# Properties predicted by machine learning for materials that may not exist

Compound	Functional	Remark	Formation energy [eV/atom]
amorphous Si0.71Zr0.19Al0.1O1.95	ML-r2SCAN+rVV10	a learned potential made the glass	-3.09
amorphous Fe0.73Zr0.16Co0.07Si0.04	ML-r2SCAN	a learned potential made the glass	0.02